Neural-network predictions for real and hypothetical materials (not first-principles results).

[ML-r2SCAN with spin–orbit coupling] K₂GeO₃ [Cmc2₁]: valence spin splitting coefficient α = 0.0615 eV Å
[ML-r2SCAN+rVV10] C₁₂H₂₈F₂CuN₄O₁₀ [P1̄]: distance to the next conduction band of its spin = 1.64 eV